Predictions of a model fitted to DFT

[ML-DFT (r2SCAN)] Mn2Al9 (Amm2): bulk modulus = 91 GPa
[ML-r2SCAN+rVV10] amorphous SiN0.351 (mass density 2.238 g cm⁻³) (remark: a learned potential made the glass): Young's modulus E = 122 GPa
[ML-r2SCAN+rVV10 with HSE06 band edges] Co2MnSi(111) (Fm-3m)/ZrO2(001) (P4_2/nmc) Schottky contact, fit 2 (remark: this method failed a lab check): electron injection barrier = 1.20 eV
[ML-DFT (r2SCAN)] interface between MoMg and a-ZrO2 (remark: a learned potential made the glass): unrelaxed work of adhesion = 2.09 J m⁻²
[ML-DFT (r2SCAN)] NbFeRuAl (Pmmm): formation energy from the elements = -0.39 eV/atom
[ML-r2SCAN+rVV10] amorphous germanium-antimony-tellurium (17 at.% Ge, 40 at.% Sb and 43 at.% Te) (remark: a learned potential made the glass): density ρ = 5.84 g/cm3
[ML-DFT (r2SCAN)] TaAlPd2Cu2In2 (P-4m2, tetragonal): bulk modulus = 153 GPa
[ML-RPBE] Au2MnSb(311) slab (Fm-3m, cubic): adsorption energy of atomic hydrogen at the GGA-RPBE level = 0.12 eV
[ML-DFT (r2SCAN)] Be3AlN3(11-20) slab (R-3, rhombohedral), from the bulk band edges: ionization potential (IP) = 5.59 eV
[ML-r2SCAN+rVV10] Pd3Au8(10-11) slab (R-3, rhombohedral): surface energy per unit area = 1.55 J m⁻²
[ML-HSE06 + SOC] Sn2SiS6 (Ibam, orthorhombic): effective mass of electrons = 0.58 m_e
[ML-r2SCAN+rVV10 with HSE06 band edges] Ni3Ge(111) (Pm-3m)/AlAs(110) (F-43m) Schottky contact (remark: this method failed a lab check): electron injection barrier = 0.68 eV
[ML-DFT (r2SCAN)] Y3Hf3CoReB14 (P-43m, cubic): modulus of rigidity = 196 GPa
[ML-DFT (r2SCAN)] Na2NpF8 (I4/mmm, tetragonal), at 300 K: kL (no isotope scattering) = 1.15 W m⁻¹ K⁻¹
[ML-r2SCAN+rVV10 with HSE06 band edges] I4/mmm Ca4As2O(001) on R-3 SbI3(0001): Ev(film) - Ev(substrate) = 1.78 eV
[ML-DFT (r2SCAN)] crystalline VW on amorphous Al2O3 with 7 O/nm² between them (remark: a learned potential made the glass): unrelaxed work of adhesion = 1.87 J m⁻²
[ML-DFT (r2SCAN)] Ca2LaMg2Hg2 (P-6, hexagonal): formation energy from the elements = -0.37 eV/atom
[ML-hybrid DFT (HSE06)] CaTi(PO4)2 (P6_3mc, hexagonal): optical permittivity ε_opt = 3.13
[ML-DFT (r2SCAN)] Ca2Pd2Sb (Pmmn), (001) surface: surface energy per unit area = 0.72 J m⁻²
[ML-DFT (r2SCAN)] Ti2BP(001) slab (I-42d, tetragonal): surface energy per unit area = 1.91 J m⁻²
[ML-DFT (r2SCAN)] interface between TiMo and a-SiO2 (remark: a learned potential made the glass): unrelaxed work of adhesion = 2.85 J m⁻²
[ML-r2SCAN+rVV10] Ba2RhIr(11-20) slab (R3m, rhombohedral): surface energy per unit area = 0.68 J m⁻²
[ML-DFT (r2SCAN)] ZnIn5Ga4 (C2/m, monoclinic): formation energy from the elements = 0.07 eV/atom
[ML-DFT (r2SCAN)] TiWAs4 (Cm, monoclinic): predicted energy band gap = 0.00 eV
[ML-DFT (r2SCAN)] TbHoScFe2Si3 (P2_12_12_1, orthorhombic): modulus of rigidity = 64 GPa
[ML-DFT (r2SCAN)] Fe6NiPt5 (P2/m): ħω_p = 5.79 eV
[ML-r2SCAN+rVV10] two-layer Nb2AgF12 slab (remark: this method failed a lab check): work of separation W_sep = 0.255 J m⁻²
[an ML model of a learned potential] amorphous Si21.1Al6.7Ta5.7O66.5: density ρ = 3.10 g/cm3
[ML-DFT (r2SCAN)] Co17CuNiPd (R-3m, rhombohedral): modulus of rigidity = 85 GPa
[ML-DFT (r2SCAN)] MoMn2Pt9(115) slab (P4/mmm, tetragonal): work function φ = 5.24 eV
[ML-DFT (r2SCAN)] Na3LiBe2F8 (C2/m): modulus of rigidity = 23.5 GPa
[ML-r2SCAN+rVV10] C15H17N3O2S (P-1, triclinic): effective mass of electrons = 6.9 m_e